Surrogate-model predictions

According to surrogate r2SCAN+rVV10, Bi2Te3 (0001) [R-3m]/ZnTiO3 (0001) [R-3] has a work of separation of 0.39 J/m².